{"formula": "triclinic Al₁₂Ru₇(1-11) surface", "sg": "No. 2", "xc": "ML-PBEsol", "work function [eV]": 4.58}
{"formula": "orthorhombic YZr₃(001) surface", "sg": "No. 59", "xc": "ML-r²SCAN", "work function [eV]": 3.61}
{"formula": "tetragonal Ga₂HfPd₉(311) surface", "sg": "No. 123", "xc": "ML-r²SCAN", "work function [eV]": 4.64}
{"formula": "orthorhombic NbS₈VYZr(012) surface", "sg": "No. 38", "xc": "ML-r2SCAN+rVV10", "work function [eV]": 5.91}